Formula  Symmetry  Method  Result
InCo₂Ba₆  Im-3, cubic  ML-r2SCAN  ρ(300 K) 142 uOhm cm
W₁₀Pb₉SrO₄₀  I-4, tetragonal  ML-r2SCAN  electronic dielectric permittivity ε_el (r2SCAN meta-GGA) 4.36